Please note that all values here are machine-learned estimates of the indicated method's results, not actual calculations or measurements. Some random noise has been added.

Question: For S at an interstitial site at the interface between a-Zr₀.₈Sc₀.₂O₁.₉ and Ge (001) (remark: an idealized interface; a learned potential made the glass), what is the segregation energy (negative when the best interface site is more stable than a site inside the semiconductor) in ML-r2SCAN meta-GGA? Answer: -2.2 eV.
The ML-r2SCAN meta-GGA result for the bulk-to-interface transfer energy (dopant energy at the best interface site minus that in the semiconductor) of interstitial Cl located at the Si (111)/PdGe boundary (remark: an idealized interface) is -2.9 eV.
The ML-r2SCAN meta-GGA data give the dopant segregation energy (positive if the dopant prefers the semiconductor interior to every interface site) for the Ti_i defect placed at the Hf₂Si-on-SiGe (001) interface (remark: an idealized interface) as about -2.7 eV.
With exchange and correlation described by ML-r2SCAN meta-GGA, the interface segregation energy (referenced to the dopant inside the semiconductor, negative if the best interface site attracts it) for In occupying one Si site at the boundary between Si (111) and a film of Re (remark: an idealized interface) is -0.9 eV.
The ML-r2SCAN meta-GGA prediction for the segregation energy (negative when the best interface site is more stable than a site inside the semiconductor) of one S atom in an interstitial position at the junction of Pd₃P (relaxed from COD 1539070) and SiGe (001) (remark: an idealized interface) is about -3.58 eV.
The ML-r2SCAN meta-GGA data give the interface segregation energy for an interface between Y₃Si₅ and SiGe (110) containing an extra Al atom between lattice sites (remark: an idealized interface) as about -2.3 eV.
Q: What is the ML-r2SCAN meta-GGA segregation energy (final minus initial energy as the dopant leaves the semiconductor interior for the best interface site) for Pt at an interstitial site in the interfacial region of Pt₂Si/Si (111) (remark: an idealized interface)? A: about -1.2 eV.
Within ML-r2SCAN meta-GGA, the segregation energy per atom (most stable interface position minus a position inside the semiconductor) for B at a site normally held by Si sitting between the NbGe₂ film and the Si (110) surface (remark: an idealized interface) comes to -0.97 eV.
In the case of the Lu/SiGe (001) heterointerface hosting P substituting for Si (remark: an idealized interface), the segregation energy per atom (most stable interface position minus a position inside the semiconductor) from ML-r2SCAN meta-GGA is about -2.0 eV.
Entry for a substitutional Al atom at an interface site in the Re (hcp)/Si (110) stack (remark: an idealized interface): ML-r2SCAN meta-GGA dopant segregation energy (positive if the dopant prefers the semiconductor interior to every interface site) = about -1.88 eV.
The table lists the ML-r2SCAN meta-GGA best-site segregation energy for Te substituting for Si at the Si (110) face beneath a layer of EuSi₂ (remark: an idealized interface) as -3.2 eV.
Q: What is the ML-r2SCAN meta-GGA dopant segregation energy (best interface site relative to the semiconductor interior, negative if the interface is preferred) for an extra S atom between lattice sites at the junction of Cu and Si (111) (remark: an idealized interface)? A: -0.87 eV.
Turning to Zr₅Pb₃ on Si (001) with the S_i defect at the interface (remark: an idealized interface), the ML-r2SCAN meta-GGA interfacial dopant segregation energy amounts to about -3.7 eV.
